Surrogate-model predictions for real and hypothetical materials:

Calculations on ClHOZn(100) (Pnma) (from the bulk band edges) with ML-HSE06 hybrid DFT yield an ionization potential of 8.2 eV.
Calculations on IrMgP₂Rh (I4̄m2) with ML-r2SCAN meta-GGA yield a plasma frequency of 3.8 eV.
With ML-r2SCAN meta-GGA, we obtain for AgRhWZn (P4mm) a plasma frequency of 5.1 eV.
Calculations on O₆Sn₂Zr (P2₁) with ML-r2SCAN meta-GGA yield a static dielectric constant κ of 16.
With ML-r2SCAN+rVV10, we obtain for amorphous Al10Te90 (remark: a learned potential made the glass) a mass density of 5.5 g/cm3.
Calculations on β-AlGaO3/β-Al1.5In0.5O3 on β-Al0.25In0.25Ga1.5O3(−201) with an ML model of a dielectric-dependent hybrid + SOC (remark: this method failed a lab check) yield a conduction band offset ΔEc (positive if lower in the first layer) of 0.2 eV.
With ML-r2SCAN meta-GGA, we obtain for P and Si on each other's sites in PSi2 (Cmce) (charge: 0) a formation energy of a close antisite pair of 0.6 eV.
Calculations on C₂MoTa (R3̄m) with ML-r2SCAN meta-GGA yield a plasma frequency of 6.0 eV.
Calculations on crystalline W3AlN4 on amorphous HfSiO4 with 2 O/nm² between them with ML-r2SCAN meta-GGA (remark: a learned potential made the glass; this method failed a lab check) yield an effective work function (EWF) of 5.1 eV.
With ML-GGA-PBEsol, we obtain for CrMg₃Se₄ (P4/mmm) a bulk resistivity at room temperature of 59 micro-ohm cm.
With ML-r2SCAN meta-GGA, we obtain for a dilute solid solution of lanthanum in Ag (Fm3̄m) a ΔH_sol (elemental solute reference) of 0.0 eV.
With ML-r2SCAN meta-GGA, we obtain for the (111) surface of Eu2Ti2O7 (C2/m) (from the bulk band edges) an ionization potential of 6.0 eV.